Surrogate-model predictions

formula  theory  remark  work of separation (WoS) [J/m²]
cubic Ir(110) grown on calcium ferrite-type SrIn2O4(001)  ML-estimated r²SCAN+rVV10  this method failed a lab check: work of separation  2.13
half-Heusler TmNiSb(110) grown on tetragonal Ba2PbO4(001)  ML-estimated r²SCAN+rVV10  -  1.84
Pm-3m HfRu(110) on Fm-3m Mg2Ge(110)  ML-estimated r²SCAN+rVV10  this method failed a lab check: work of separation  2.98
rhombohedral PdCoO2(0001) grown on cubic Sc3InN(110)  ML-estimated r²SCAN+rVV10  -  5.09
rutile-type IrO2(101) grown on trigonal CaMg2N2(10-11)  ML-estimated r²SCAN+rVV10  this method failed a lab check: work of separation  2.2
cubic antiperovskite Na3OCl(110) grown on tetragonal AuI(001)  ML-estimated r²SCAN+rVV10  -  0.37
P6/mmm YGa2(10-11) on I-4 Zr3Te(110)  ML-estimated r²SCAN+rVV10  -  3.04
MgCu2-type ScNi2(111) grown on body-centered cubic Li(111)  ML-estimated r²SCAN+rVV10  -  2.38
tetragonal Ba2Nb5O9(001) grown on hexagonal YCuO2(11-20)  ML-estimated r²SCAN+rVV10  this method failed a lab check: work of separation  1.55
full-Heusler Co2MnGe(110) grown on tetragonal RuIn3(101)  ML-estimated r²SCAN+rVV10  this method failed a lab check: work of separation  2.71
CsCl-type TiRe(111) grown on P-Ti3AlC(111)  ML-estimated r²SCAN+rVV10  -  5.07
L12 ScRh3(111) grown on rhombohedral As(0001)  ML-estimated r²SCAN+rVV10  -  2.47
tetragonal PtS(001) grown on tetragonal ZnP2(001)  ML-estimated r²SCAN+rVV10  -  1.06
I-42m Cu2CdSiTe4(110) on Pm-3m BaZrO3(110)  ML-estimated r²SCAN+rVV10  -  0.82
hexagonal WN(10-12) grown on TaN(10-10) [P-6m2]  ML-estimated r²SCAN+rVV10  -  3.7
I4/mmm TiH2(112) on P4/nmm NdOCl(001)  ML-estimated r²SCAN+rVV10  this method failed a lab check: work of separation  0.46